Surrogate-model predictions for real and hypothetical materials (not first-principles results):

BiWSbO₆ [C2] / ML-DFT (r2SCAN) / isotope-pure κph at T = 300 K, averaged over directions (BTE, r2SCAN): 2.17 W/mK
Zn₂CS₄ [I-4], S_C center / ML-hybrid DFT (HSE06) (remark: further charges may be stable) / ε(+1/0) − Ev: 0.89 eV
ZnS₀.₅Te₀.₅/In₀.₇₅Ga₀.₂₅P interface on a (001) GaAs substrate / ML-HSE06+SOC (remark: this method failed a lab check) / conduction band offset (In₀.₇₅Ga₀.₂₅P relative to ZnS₀.₅Te₀.₅): -0.57 eV
MoTe [Pnma] / ML-DFT (r2SCAN) / E_form: -0.07 eV/atom
Sc₂NiOs₃ [R-3m] / ML-r2SCAN, quasi-harmonic to first order / average linear CTE at 300 K (r2SCAN): 6.8 ppm/K
C14H9BrO3S [P21] / ML-r2SCAN+rVV10 / E_form: -0.12 eV/atom
manganese [Fm-3m], Mg in dilute solid solution / ML-DFT (r2SCAN) / ΔH_sol (elemental solute reference): 0.35 eV
Pd2B on AlGaN2(10-10) / ML-r2SCAN with HSE06 band edges (remark: this method failed a lab check) / Schottky barrier to the conduction band: 1.73 eV
tetragonal AgInSe₂ (110)/tetragonal GeO₂ (110) heterostructure, coincidence cell 4 / ML-r2SCAN+rVV10 with HSE06 band edges / valence band offset (AgInSe₂ relative to GeO₂): 2.80 eV
ZnAlF₅ (001) [Immm] / ML-DFT (r2SCAN) / ionisation energy: 9.56 eV
Ca₂AlN₂ [Ibam] / ML-DFT (r2SCAN) / E_form: -1.09 eV/atom
β-Al₁.₅Ga₀.₅O₃/β-Al₀.₅In₀.₅GaO₃ interface on a (−201) β-Al₀.₂₅In₀.₂₅Ga₁.₅O₃ substrate / an ML model of a dielectric-dependent hybrid+SOC (remark: this method failed a lab check) / conduction band offset (β-Al₀.₅In₀.₅GaO₃ relative to β-Al₁.₅Ga₀.₅O₃): -1.01 eV
La8Cu7NbO24 [Pm-3m] / ML-r2SCAN+U / G: 84 GPa
amorphous aluminum silicon lanthanum oxide (Si/(Al+Si+La) = 0.18, La/(Al+Si+La) = 0.03) / ML-DFT (r2SCAN) (remark: a learned potential made the glass) / static relative permittivity: 8.2
Sr₂ZnO₃ [C2/c] / ML-DFT (r2SCAN) / mean linear CTE at 300 K: 12.7 ppm/K
Ni₂ScRh [P6₃mc] / ML-DFT (r2SCAN) / G: 64 GPa